amorphous Ta61Ga22Ti14Nb3 oxide by ML-r2SCAN+rVV10 (remark: a learned potential made the glass) → Young's modulus E 92 GPa
Np2VZn (C2/m), (100) facet by ML-r2SCAN → work function 3.55 eV
KBF4 (C2/c) by ML-r2SCAN+rVV10 → mh* 16.7 mₑ
amorphous In30Te66Se4 by ML-r2SCAN+rVV10 (remark: a learned potential made the glass) → Young's modulus E 24.1 GPa